4H-SiC(0001)/VSi2 interface / ML-r²SCAN / interface energy 2.53 J/m²
AlGaAs2(001)/Au3Zn interface / ML-r²SCAN / interface energy 0.53 J/m²
ZnO(0001)/ScAg4 interface / ML-r²SCAN / interface energy -1.72 J/m²
AlN(000-1)/Mo interface / ML-r²SCAN / interface energy 2.90 J/m²
GaSb(110)/PtZn interface / ML-r²SCAN / interface energy 0.58 J/m²
AlN(000-1)/TiAl interface / ML-r²SCAN / interface energy 1.69 J/m²
diamond(110)/HfPd3 interface / ML-r²SCAN / interface energy 4.67 J/m²
β-Ga2O3(001)/YPd3 interface / ML-r²SCAN / interface energy -0.27 J/m²